Surrogate-model predictions

sapphire (aluminium oxide), complex formed by Ba substituting for Al and Y substituting for Al (BaAl–YAl); ML-hybrid DFT (HSE06) (remark: shallow levels aren't counted); (2+/+) thermodynamic transition level above the valence band edge: 0.43 eV
m-hafnium dioxide, complex formed by La substituting for Hf and Mn in an interstitial position (La_{Hf}–Mnᵢ); ML-hybrid DFT (HSE06) (remark: shallow levels aren't counted); (3+/2+) thermodynamic transition level above the valence band edge: 1.65 eV